Note: every value here is a machine-learned estimate of the named method's result; none was calculated or measured. Some random noise has been added.

Entry for a single W interstitial located at the Si (001)/Lu₅Si₃ boundary (remark: an idealized interface): ML-r²SCAN segregation energy (best interface site versus semiconductor bulk, negative values favour pile-up) = about -2.95 eV.
Applied to an extra Na atom between lattice sites at the buried interface of Cr-covered Ge (111) (remark: an idealized interface), ML-r²SCAN gives the segregation energy per dopant atom as about -1.1 eV.
Based on ML-r²SCAN, the dopant segregation energy (best interface site relative to the semiconductor interior, negative if the interface is preferred) for an extra Cr atom between lattice sites at the interface between La (fcc) and Ge (001) (remark: an idealized interface) is estimated at about -2.1 eV.
The value we adopt for the ML-r²SCAN energy of segregation (dopant at the optimal interface site minus dopant in the semiconductor) of Y₂Zr₂O₇ on Si₃Ge (001) with the W_i defect at the interface (remark: an idealized interface; a learned potential made the glass) is 0.31 eV.
Question: For the Zr_i defect at the interface of Zr₅Si₃ on Si (111) (remark: an idealized interface), what is the segregation energy in ML-r²SCAN? Answer: -2.6 eV.
For the bulk-to-interface transfer energy (dopant energy at the best interface site minus that in the semiconductor) of a substitutional Se atom at the interface of Y₂Au on Si (001) (remark: an idealized interface), ML-r²SCAN yields -4.4 eV.
System: Mg at a site normally held by Si where Cu meets Si (001) (remark: an idealized interface); functional: ML-r²SCAN; segregation energy (negative when the best interface site is more stable than a site inside the semiconductor): about -2.2 eV.
Using ML-r²SCAN, we find that the segregation energy (best interface site versus semiconductor bulk, negative values favour pile-up) for the Sc_i defect at the buried interface of B₀.₉Hf₀.₁O₁.₅₅-covered Si (001) (remark: an idealized interface; a learned potential made the glass) is -2.5 eV.
The ML-r²SCAN best-site segregation energy for the P-on-Si substitution located at the Si (001)/Lu₀.₈Ti₀.₂O₁.₆ boundary (remark: an idealized interface; a learned potential made the glass) is -0.4 eV.
For the Pd interstitial where TaGe₂ meets Ge (110) (remark: an idealized interface), the bulk-to-interface segregation energy expected from ML-r²SCAN is -2.1 eV.
For the best-site segregation energy of the Ag_i defect at the interface of Si (111) with an overlayer of Ti₂In₅ (relaxed from COD 7222709) (remark: an idealized interface), ML-r²SCAN yields -2.07 eV.
For an extra Li atom between lattice sites located at the Si (111)/Pd boundary (remark: an idealized interface), the bulk-to-interface transfer energy (dopant energy at the best interface site minus that in the semiconductor) expected from ML-r²SCAN is -0.7 eV.
When the ZrVSi (relaxed from COD 9008332)/Si (001) interface with an extra Nb atom between lattice sites (remark: an idealized interface) is treated with ML-r²SCAN, the dopant segregation energy is -1.5 eV.
The entry for Ir₂Si on Ge (001) with Sn at a site normally held by Ge at the interface (remark: an idealized interface) records the ML-r²SCAN dopant segregation energy (positive if the dopant prefers the semiconductor interior to every interface site) as -0.3 eV.
According to ML-r²SCAN, the interface segregation energy (referenced to the dopant inside the semiconductor, negative if the best interface site attracts it) for a single W interstitial in the interfacial region of Sr/Si (111) (remark: an idealized interface) equals -1.1 eV.
